- Cu2HgSiTe2S2 (Fmm2), temperature: 300: ML-r²SCAN+rVV10 κL (avg., isotopically pure, 300 K, r2SCAN-BTE) 0.83 W m-1 K-1
- ZnCrF4 (C2/c): ML-r²SCAN+U (remark: without LO-TO splitting) maximum zone-center phonon frequency (no LO-TO splitting) 540 cm⁻¹
- BaSiO3 (310) surface (Pm-3m): ML-DFT-r2SCAN ionisation energy 4.80 eV
- LiGa2AsTe2 (P-4m2): ML-r²SCAN+rVV10 E_form -0.60 eV per atom